Approximate values: calculated results with some random noise added.

With approximate r2SCAN+rVV10 with HSE06 band edges, the hole barrier for tetragonal Mo3B2(110) on top of trigonal HfS2(0001) (remark: this method failed a lab check: a barrier's change between two metals on one substrate) is about 1.71 eV.
For Sc in Ti at 450 K, the free energy of segregation to grain boundaries expected from approximate r²SCAN is about 0.0 eV.
The approximate HSE06 prediction for the segregation energy (from the interior of Si) of In substituting for Ge or Si at the Si0.75Ge0.25/Si(001) heterointerface (1.69×10¹⁴ per cm²) (remark: the alloy is an ordered stand-in) is -0.09 eV.
The metastable transition level below conduction band (+3/+2) obtained with approximate HSE06 for a S substitutional on O next to an Y substitutional on Hf in monoclinic hafnium oxide (remark: a level of S_O–Y_Hf may be missing) is about 3.69 eV.
Note that the approximate r2SCAN (VASP, relaxed, force limit: 0.01) shift of the electron barrier for a-Ti0.33Si0.67/Si interface model 1 with As_Si in plane 3 (site 1, 4 Si in the first shell) is -0.57 eV.
With approximate r2SCAN+rVV10 with HSE06 band edges, the valence offset (film less substrate) for a cubic GaN(110)/monoclinic Te2O5(001) junction is 0.91 eV.
For the migration barrier (in all three dimensions) for Cl hopping between interstitial positions in wurtzite gallium nitride (q = +1), the approximate HSE06 value is 1.10 eV.
Turning to a N substitutional on O next to a Sr substitutional on La in rhombohedral perovskite lanthanum aluminate (remark: N_O–Sr_La(+5) may not be converged), the approximate r²SCAN transition level above valence band (+5/+3) amounts to -0.37 eV.
For reference, the approximate HSE06 binding energy (positive if they attract) (between neutral defects) for a Ge substitutional on Zr next to a Nb substitutional on Zr in monoclinic zirconia is 0.24 eV.
Note on a-SiO2 with an Ir3Ag metal gate (remark: a learned potential made the glass): unrelaxed work of separation with approximate r²SCAN is about 0.7 J/m².
The approximate HSE06 value of the transition level above valence band (0/-1) for an As substitutional on N next to a N self-interstitial in hexagonal gallium nitride (remark: As_N–N_i(-1) is lower with its parts further apart) is about 2.86 eV.
System: diffusion of Ir-site Co via Ir vacancies in fcc iridium; functional: approximate r²SCAN; solute-vacancy binding energy (positive if they attract): -0.2 eV.
